compound; method; remark; electron barrier [eV]
ErPt2 on GaN(0001); ML-r²SCAN with HSE06 band edges; "this method failed a lab check; 4f levels left out"; 1.38
Ti₂Cu₃/GaN(10-10) interface; ML-r²SCAN with HSE06 band edges; this method failed a lab check; 0.58
V3Rh on β-Ga2O3(010); ML-r²SCAN with HSE06 band edges; this method failed a lab check; 0.23
Ta₂B/InGaP₂(001) interface; ML-r²SCAN with HSE06 band edges; this method failed a lab check; 0.75
NbZn₃/H-terminated diamond(100) interface; ML-r²SCAN with HSE06 band edges; this method failed a lab check; 4.91
LaGa₂/InGaAs₂(110) interface; ML-r²SCAN with HSE06 band edges; this method failed a lab check; -0.18
LaSi2 on AlN(0001); ML-r²SCAN with HSE06 band edges; this method failed a lab check; 1.91
ErPt2 on BAs(001); ML-r²SCAN with HSE06 band edges; "this method failed a lab check; 4f levels left out"; 1.22
Ti3Sb on Ge(001); ML-r²SCAN with HSE06 band edges; this method failed a lab check; 0.49
NiP/GaN(10-10) interface; ML-r²SCAN with HSE06 band edges; this method failed a lab check; 0.81
HfN on β-Ga2O3(-201); ML-r²SCAN with HSE06 band edges; this method failed a lab check; -0.31
ZrZn₂/AlGaN₂(0001) interface; ML-r²SCAN with HSE06 band edges; this method failed a lab check; 0.96
V₂Ga₅/H-terminated diamond(100) interface; ML-r²SCAN with HSE06 band edges; this method failed a lab check; 4.91
MgIr2 on ZnO(10-10); ML-r²SCAN with HSE06 band edges; this method failed a lab check; -0.09
Y₂C/Ge(111) interface; ML-r²SCAN with HSE06 band edges; this method failed a lab check; 0.42
RhPb/Si(100) interface; ML-r²SCAN with HSE06 band edges; this method failed a lab check; 0.61